Surrogate-model predictions

Calculations on a tantalum-for-hafnium substitution adjacent to vanadium in an interstitial position in monoclinic HfO$_2$ (#14) with ML-predicted DFT-HSE06 yield a pairing energy (energy cost of separating the pair) for (Ta$_{\mathrm{Hf}}$-vanadium$_{\mathrm{i}}$)$^{2-}$ formed from Ta$_{\mathrm{Hf}}^{-}$ + vanadium$_{\mathrm{i}}^{-}$ of 0.54 eV.
With estimated DFT-HSE06, we obtain for the Pt$_{\mathrm{C}}$-F$_{\mathrm{i}}$ complex in 4H-SiC (remark: shallow levels aren't counted) an E(+/0) - E$_{VBM}$ of 1.24 eV.